# Estimates from a network trained on simulations for materials that may not exist

ML-r²SCAN run on monoclinic CsAlWO5 [C2/c, #15] finished: energy offset of the second conduction band from the first = 0.14 eV
ML-r²SCAN run on monoclinic K4Ca4Cr4H21Cl3 [P2_1/c, #14] finished: energy offset of the second conduction band from the first = 0.01 eV
ML-r²SCAN run on trigonal AgZnGaF6 [P-31c, #163] finished: energy offset of the second conduction band from the first = 1.66 eV
ML-r²SCAN+rVV10 run on LiAgAl2Se4 [I-4] finished: energy offset of the second conduction band from the first = 0.74 eV
ML-r²SCAN run on monoclinic Na3GaO3 [C2/m, #12] finished: energy offset of the second conduction band from the first = 2.82 eV
ML-r²SCAN+rVV10 run on C15Cs11BrF3NO2Mo [P21] finished: energy offset of the second conduction band from the first = 0.00 eV
ML-r²SCAN run on triclinic TeO3 [P-1, #2] finished: energy offset of the second conduction band from the first = 2.59 eV
ML-r²SCAN+rVV10 run on trigonal YPtI [P-3m1, #164] finished: energy offset of the second conduction band from the first = 0.48 eV